Task: estimate the ML-r²SCAN+U result for K7SmFe6O34P8 in P-1.
Answer: modulus of rigidity 32.8 GPa